Estimated by a model fitted to DFT

Q: What does surrogate HSE06 give for a nearest-neighbor pair of zirconium on the zinc site and phosphorus replacing a zinc atom in zinc-blende ZnS?
A: The binding energy at E_F = the conduction band's bottom is -0.05 eV.

Q: What does ML-predicted HSE06 give for tantalum in place of one zirconium atom paired with a potassium interstitial in monoclinic ZrO2?
A: The binding energy associated with Ta_Zr(0) + K_i(0) → Ta_Zr–K_i(0) is 0.33 eV.

Task: estimate the ML-predicted HSE06 result for an As_Al substitution paired with Zn at an Al site in α-Al2O3 (remark: shallow levels aren't counted).
Answer: +2/+1 thermodynamic level (from VBM) 0.13 eV

Task: estimate the estimated HSE06 result for the first-neighbour pair formed by an extra O atom between lattice sites and interstitial Cu in hexagonal La2O3 (P-3m1).
Answer: binding energy (positive if they attract) (Cu_i(+2) + O_i(-2) → Cu_i–O_i(0)) 1 eV